Machine-learning estimates for materials that may not exist (not simulated directly)

formula, space group, case, theory, remark, result
Cs1 Np1 S3 Sr1, "Cmcm, no. 63", -, ML-HSE06 hybrid DFT, -, high-frequency relative permittivity 4.66
Ga₂AsP(110)/Sc₃CoC₄ interface, -, -, ML-r2SCAN meta-GGA, -, specific interfacial energy -0.01 J m-2
MnClF3, P21/c, at 300 K, ML-r2SCAN+rVV10, -, lattice thermal conductivity without isotope scattering 1.62 W m-1 K-1
Ga27P26N, P1, interstitial N, ML-HSE06 hybrid DFT, further charges may be stable, E(1+/0) - E_VBM 0.55 eV
Bi₀.₄₇Zr₀.₃Ta₀.₂₃O₁.₈₈ glass, -, -, ML-r2SCAN+rVV10, a learned potential made the glass, energy of formation -2.54 eV per atom
Li2 S1 Se1 Zn1, "P3m1, no. 156", point defect V_S, ML-r2SCAN with HSE06 band edges, further charges may be stable, E(0/1−) - E_VBM 2.88 eV
junction between β-Ga₂O₃ and β-(Al₀.₆₂₅Ga₀.₃₇₅)₂O₃ (substrate: β-Al₀.₅In₀.₂₅Ga₁.₂₅O₃(2̄01)), -, -, an ML model of a dielectric-dependent hybrid + SOC, this method failed a lab check, conduction-band edge of β-Al₁.₂₅Ga₀.₇₅O₃ above that of β-Ga₂O₃ 1.01 eV
Ga2 In2 Te3(0001), "R3̄m, no. 166", -, ML-r2SCAN meta-GGA, -, vacuum work function 4.22 eV